Provenance: each value below was estimated by a machine-learned model emulating the named method, and none was calculated or measured. Some random noise has been added.

Within ML-predicted DFT-HSE06, the capture energy (drop in energy on adding one neutral interstitial to the neutral cluster) for α-Ge containing the B interstitial attached to a vacancy decorated with three Sb on adjacent substitutional sites comes to about 3.6 eV.
ML-predicted DFT-r2SCAN | a substitutional P atom at the plane of contact between Rh and Si (111) (remark: an idealized interface) | segregation energy | -1.0 eV
Result for Na (110) deposited over 7.8 Si atoms per square nanometre on SnO (001) (remark: this method failed a lab check: a work of adhesion's change between two substrates), ML-predicted r2SCAN+rVV10 level, relaxed interfacial work of separation: 0.4 J/m².
With ML-predicted DFT-HSE06, the Eb (positive if bound) for neutral defects for the iron–carbon complex (Fe_i–C_i) in zinc-blende SiGe (an ordered alloy) is 2.09 eV.
